Surrogate-model predictions

Si2N2O (space group Cmc21), B on Si's site next to Lu on Si's site by ML-predicted DFT-HSE06 (remark: shallow levels aren't counted) => (-/2-) CTL above the VBM 2.64 eV
BN (boron nitride) (space group F4̄3m), nearest-neighbor Li_B–Beᵢ pair by ML-DFT-HSE06 (remark: shallow levels aren't counted) => (+/0) CTL above the VBM 0.9 eV
w-aluminum nitride, nearest-neighbor C_Al–Ge_Al pair by estimated DFT-HSE06 (remark: shallow levels aren't counted) => (2-/4-) CTL above the VBM 5.3 eV
alpha-Al2O3 (space group R-3c), Ca on Al's site next to interstitial C by ML-predicted DFT-HSE06 (remark: shallow levels aren't counted) => (+/0) CTL above the VBM 2.92 eV
β-gallium oxide, nearest-neighbor In_Ga–Zn_Ga pair by ML-predicted DFT-HSE06 (remark: shallow levels aren't counted) => (+/0) CTL above the VBM 0.65 eV
monoclinic zirconia, nearest-neighbor Ba_Zr–Sr_Zr pair by ML-predicted DFT-HSE06 (remark: shallow levels aren't counted) => (0/2-) CTL above the VBM 1.59 eV
zinc-blende GaAs (space group F-43m), Al on Ga's site next to a vacancy of As by surrogate DFT-HSE06 (remark: shallow levels aren't counted) => (+/-) CTL above the VBM 0.83 eV
monoclinic hafnium oxide, nearest-neighbor Lu_Hf–Oᵢ pair by surrogate DFT-HSE06 (remark: shallow levels aren't counted) => (0/-) CTL above the VBM 1.22 eV
zinc-blende ZnSe (space group F-43m), Mo on Zn's site next to Si on Zn's site by ML-predicted DFT-HSE06 (remark: shallow levels aren't counted) => (2+/+) CTL above the VBM 1.68 eV
wurtzite gallium nitride, nearest-neighbor Ti_Ga–Cuᵢ pair by ML-estimated DFT-HSE06 (remark: shallow levels aren't counted) => (+/0) CTL above the VBM 2.79 eV
germanium-I, nearest-neighbor B_Ge–Niᵢ pair by ML-predicted DFT-HSE06 (remark: shallow levels aren't counted) => (0/-) CTL above the VBM 0.12 eV
3C-silicon carbide (space group F4̄3m), nearest-neighbor Be_Si–Ga_Si pair by ML-estimated DFT-HSE06 (remark: shallow levels aren't counted) => (2-/3-) CTL above the VBM 1.89 eV
HfSiO₄ (hafnium silicate) (space group I4₁/amd), nearest-neighbor Mn_Si–S_O pair by estimated DFT-HSE06 (remark: shallow levels aren't counted) => (+/0) CTL above the VBM 2.35 eV
bixbyite indium oxide, nearest-neighbor B_In–Si_O pair by ML-estimated DFT-HSE06 (remark: shallow levels aren't counted) => (4+/2+) CTL above the VBM 1.94 eV
bixbyite yttrium oxide, nearest-neighbor C_Y–Ge_Y pair by estimated DFT-HSE06 (remark: shallow levels aren't counted) => (2+/0) CTL above the VBM 3.33 eV
rhombohedral LaAlO3 (space group R-3c), C on O's site next to Na on Al's site by surrogate DFT-HSE06 (remark: shallow levels aren't counted) => (3-/4-) CTL above the VBM 4.06 eV